Values estimated by a neural network for possibly hypothetical materials:

Cs₂CdSn in Cmcm, No. 63 (at 300 K) was studied in ML-r²SCAN, where its κL along c equals 0.5 W/(m K).
LiCu3Si in Cmcm was studied in ML-r²SCAN, where its imaginary part of the interband dielectric function at 3 eV equals 9.
Fm3̄m calcium fluoride (110) deposited on Fm3̄m calcium sulfide (100) was studied in ML-r2SCAN+rVV10, where its interface dipole potential step ΔV equals -1.2 eV.
A neutral vacancy on the S sublattice (VS) in wurtzite-stannite Li₂CdGeS₄ was studied in ML-r2SCAN+rVV10, where its net moment change per monovacancy (ΔM_vac) equals 0.00 μB.